Formula, Symmetry, Case, Functional, Remark, Result
Ba7Al7SiPd15, P312, -, ML-r2SCAN meta-GGA, -, mean sound speed 2.01 km/s
ordered Zr₃Si₂Te₀.₂₅S₀.₇₅, P2₁/m, -, ML-r2SCAN meta-GGA, -, Young's modulus 194 GPa
GaTe, C2/m, "interstitial Si, in the growth that favours it most", ML-r2SCAN+rVV10 with HSE06 band edges, further charges may be stable, formation energy with Fermi level at valence band top (charge -1) 3.31 eV
Sr13Pt2, P-1, -, ML-r2SCAN meta-GGA, -, cohesive energy with spin-orbit coupling 2.49 eV/atom